# A fitted model's guesses (not simulated directly)

We ran ML-DFT-HSE06 on a F_O center in orthorhombic CaPtSiO5 (Pbam, orthorhombic) (remark: further charges may be stable) and found that its (+1/0) charge transition level above the VBM is 1.75 eV.
When BaCa4Si2N6 (P1) is calculated with ML-DFT-r2SCAN (remark: without LO-TO splitting), the top zone-centre optical mode is 880 cm^-1.
We ran ML-r²SCAN+rVV10 with HSE06 band edges on the BaNiF6(10-10)/MgF2(101) interface and found that its barrier height for holes going from BaNiF6 to MgF2 is -0.59 eV.
We ran ML-DFT-HSE06 on monoclinic ScBiO2Se (P21/m, monoclinic) and found that its estimated band-gap energy is 2.52 eV.
We ran ML-r²SCAN+rVV10 with HSE06 band edges on the OsP2(010)/GaAs(100) interface and found that its barrier height for holes going from OsP2 to GaAs is -0.69 eV.
When Na(110)/spinel-type MgAl2O4(001) is calculated with ML-r²SCAN+rVV10 (remark: this method failed a lab check), the reversible work per unit area to separate the interface into two free surfaces is 0.39 J/m^2.
We ran ML-r²SCAN+rVV10 on TiAl(101)/CrB-type YSi(111) (remark: this method failed a lab check) and found that its reversible work per unit area to separate the interface into two free surfaces is 2.50 J/m^2.
When the (210) surface of Cu2MgSi2 (P4/nmm) is calculated with ML-DFT-r2SCAN, the E_vac − E_F is 4.30 eV.
When tetragonal InGaLa2N4 (I-4, tetragonal) is calculated with ML-DFT-HSE06, the estimated band-gap energy is 2.60 eV.
We ran ML-r²SCAN+rVV10 on amorphous silicon aluminum boron oxynitride (Si0.7Al0.21B0.09O1.278N0.382) (remark: a learned potential made the glass) and found that its mass density (ρ) is 2.51 g/cc.
When Co(0001)/γ-LiAlO2-type LiAlO2(100) is calculated with ML-r²SCAN+rVV10 (remark: this method failed a lab check), the reversible work per unit area to separate the interface into two free surfaces is 0.63 J/m^2.
When trigonal Sr2NiCoO6 (P3m1, trigonal) is calculated with ML-DFT-r2SCAN, the bulk elastic modulus is 129 GPa.
We ran ML-DFT-r2SCAN on W3Si on amorphous Al2O3 (remark: a learned potential made the glass) and found that its W_sep (unrelaxed) is 1.56 J/m^2.
We ran ML-r²SCAN+rVV10 on the (3 1 0) facet of tetragonal Ca5PoSe4 (I4/m, tetragonal) and found that its valence band maximum below the vacuum level is 4.56 eV.
When Ba(SeH)Br (P2) is calculated with an ML model of an optimally tuned hybrid with spin-orbit coupling, the estimated band-gap energy is 5.38 eV.
We ran an ML model of the study of adsorption in HSE06+D4 (starting from r²SCAN's structures) on the (1 3 0) facet of orthorhombic YNiGa (Cmcm, orthorhombic) and found that its HSE06+D4 adsorption energy of hydrogen is -0.98 eV.
We ran ML-r²SCAN+rVV10 with HSE06 band edges on a Vac_Mo center in monoclinic MgWMo2Se6 (C2/m, monoclinic) (in the growth that favours it most) (remark: further charges may be stable) and found that its midgap formation energy is 2.76 eV.
When the (2 1 0) facet of orthorhombic NbPtIr (Pnma, orthorhombic) is calculated with ML-RPBE, the RPBE adsorption energy of H is -0.49 eV.
We ran ML-r²SCAN with HSE06 band edges on Se on Zn's site in ZnAl2Se4 (Fd-3m) (remark: further charges may be stable) and found that its (+1/0) charge transition level above the VBM is 0.66 eV.
We ran ML-DFT-r2SCAN on orthorhombic Pt4Si (Pmma, orthorhombic) and found that its bulk elastic modulus is 238 GPa.
When the (0 1 1) facet of monoclinic Ir4PdSi3 (Pm, monoclinic) is calculated with ML-RPBE, the RPBE adsorption energy of N is 0.54 eV.
When monoclinic SrAl10SiO18 (Cm, monoclinic) is calculated with ML-DFT-r2SCAN, the shear modulus of elasticity is 100 GPa.
When C9H6O8Pb2 (P-1) is calculated with ML-r²SCAN+U+rVV10, the ΔH_f is -0.78 eV/atom.
When single-layer Sb2Te3 contacted by HfTe2 is calculated with ML-r²SCAN+rVV10 with HSE06 band edges (remark: this method failed a lab check), the Φ_Bn is 0.36 eV.